Rough figures, taken from calculations and perturbed at random.

The approximate DFT (r2SCAN) prediction for the segregation energy normalised per defect of a Σ3(112) CSL boundary in Mo hosting carbon in interstitial void no. 2 is -2.00 eV.
Entry for Al_{i} migration in hexagonal SiC (P63mc, 4H, +3 charge state): approximate hybrid DFT (HSE06) Em in the (0 0 1) plane = 2.52 eV.
The approximate HSE06 with spin–orbit coupling functional places the VBO (In0.5625Al0.4375As0.9375Sb0.0625 relative to In0.3125Al0.0625Ga0.625As) for the In0.5625Al0.4375As0.9375Sb0.0625/In0.3125Al0.0625Ga0.625As interface, strained to GaP0.3125Sb0.6875 (001) at -0.25 eV.
For the dopant segregation energy (interface minus Si bulk) for the Ge/Si(111) heterojunction with Cl incorporated interstitially at the interface (1.95·10¹⁴ at./cm²) (remark: another sort of site lies lower), the approximate DFT (r2SCAN) value is about -0.32 eV.
System: vacancy-assisted diffusion of substitutional Si on Al sites in cubic Al (Fm-3m, fcc); functional: approximate DFT (r2SCAN); E_f^vac: 1.00 eV.
Method: approximate DFT (r2SCAN); property: work of separation W_sep without relaxation; structure: a crystalline MoC/a-Al2O3 gate stack (remark: a learned potential made the glass); value: 0.9 J m-2.
For largely disordered Pt3Lu on amorphous HfO2 with 4.5 O/nm² between them (remark: a learned potential made the glass), the work of separation W_sep without relaxation at the approximate DFT (r2SCAN) level of theory is about 3.51 J m-2.
Entry for Mn_{i} migration in cubic BN (F-43m, zinc-blende, +2 charge state, unpaired electrons: 1) (remark: If the spin changes on the way, to 3 unpaired electrons, the barrier in r2SCAN could be as low as 2.72 eV; If the spin changes on the way, to 3 unpaired electrons, the barrier in HSE06 could be as low as 2.59 eV): approximate hybrid DFT (HSE06) migration energy (Em) for three-dimensional transport = about 2.84 eV.
This section concerns a defect pair of a Ge substitutional on Y and the O vacancy (Ge_{Y}–V_{O}) in cubic Y2O3, whose E_bind (positive = bound) for Fermi level at the host's own trapped hole's level in approximate hybrid DFT (HSE06) is 0.50 eV.
Q: What is the approximate DFT (r2SCAN) migration energy (Em) for three-dimensional transport for vacancy-assisted diffusion of substitutional La on B sites in cubic BAs (F-43m, zinc-blende, -3 charge state)? A: 2.8 eV.
